Output of a DFT surrogate for possibly hypothetical materials (not first-principles results):

compound; space group; case; method; remark; result
Sr₃LaGa₈Th₄O₂₄; R32; -; ML-r²SCAN+U; -; predicted band gap 0.0 eV
V2OF5; P1; -; ML-HSE; -; predicted band gap 2.7 eV
Li₄CaBeSO₇; P1̄; (010) facet, from the bulk band edges; ML-HSE; -; ionization potential 6.4 eV
AlTaO4; I41md; interstitial H; ML-DD-RSH-CAM; further charges may be stable; transition level above valence band (+1/0) 4.6 eV
La₃Fe₂; I4/mmm; (105) facet; ML-r²SCAN; -; surface energy 0.7 J/m²
CaVSiO₄F; C2/c; -; ML-HSE; -; predicted band gap 3.0 eV
Zr2Si2TeS; P4mm; -; ML-r²SCAN; -; plasma frequency 2.7 eV
Fr₂LiTaNbS₈; P1̄; Li_Fr; ML-HSE; further charges may be stable; transition level above valence band (0/-1) 1.7 eV